Surrogate-model predictions

| Formula | Functional | Remark | Result |
|---|---|---|---|
| Ti2AlN(0001) [P63/mmc]/KH(110) [Fm-3m] interface | ML-predicted r2SCAN+rVV10 | this method failed a lab check: work of separation | work of interfacial separation 1.3 J m-2 |
| InPO4(011) [Cmcm]/AlP(100) [F-43m] interface | ML-predicted r2SCAN+rVV10 | - | work of interfacial separation 2.2 J m-2 |
| ZrO2(001) (tetragonal zirconia structure) covered by Pt3Sn(111) | ML-predicted r2SCAN+rVV10 | this method failed a lab check: a work of adhesion's change between two substrates | work of separation (WoS) 0.9 J m-2 |
| MnTe(10-10) [P63/mmc]/CdZnTe2(100) [P-4m2] [zincblende (110)] interface | ML-predicted r2SCAN+rVV10 | - | work of interfacial separation 0.3 J m-2 |
| Ca-terminated CaZrO3(010) (orthorhombic perovskite type) covered by AgMg(110) | ML-predicted r2SCAN+rVV10 | this method failed a lab check: a work of adhesion's change between two substrates | work of separation (WoS) 1 J m-2 |
| C(001) (diamond structure) covered by Ag(111) | ML-predicted r2SCAN+rVV10 | this method failed its lab check | work of separation (WoS) 1.9 J m-2 |
| Ti3AlC(111) [Pm-3m]/SnSe2(0001) [P-3m1] interface | ML-predicted r2SCAN+rVV10 | this method failed a lab check: work of separation | work of interfacial separation 3.2 J m-2 |
| Bi2SiO5(110) [Cmc21]/Cs2O(10-14) [R-3m] interface | ML-predicted r2SCAN+rVV10 | - | work of interfacial separation 0.8 J m-2 |
| BaZnOS(010) [Cmcm]/Li3PO4(101) [Pnma] interface | ML-predicted r2SCAN+rVV10 | - | work of interfacial separation 0.5 J m-2 |
| LiGa(111) [Fd-3m]/SbI3(0001) [R-3] interface | ML-predicted r2SCAN+rVV10 | this method failed a lab check: work of separation | work of interfacial separation 0.6 J m-2 |
| Hf5Al3N(10-10) [P63/mcm]/ScAl3(100) [Pm-3m] interface | ML-predicted r2SCAN+rVV10 | - | work of interfacial separation 2.8 J m-2 |
| Ru5Si3(010) [Pbam]/WS2(0001) [P63/mmc] interface | ML-predicted r2SCAN+rVV10 | this method failed a lab check: work of separation | work of interfacial separation 1 J m-2 |
| TaSb2(20-1) [C2/m]/NdSe(100) [Fm-3m] interface | ML-predicted r2SCAN+rVV10 | - | work of interfacial separation 1.4 J m-2 |
| P-31c Ti3O(10-10) on P-3m1 Ta2C(0001) | ML-predicted r2SCAN+rVV10 | - | work of interfacial separation 4.2 J m-2 |
| Y3Ge4(001) [Cmcm]/Bi2GeTe4(0001) [R-3m] interface | ML-predicted r2SCAN+rVV10 | this method failed a lab check: work of separation | work of interfacial separation 0.9 J m-2 |
| Rb2PbCl6(100) [Fm-3m]/BN(100) [F-43m] interface | ML-predicted r2SCAN+rVV10 | - | work of interfacial separation 0.5 J m-2 |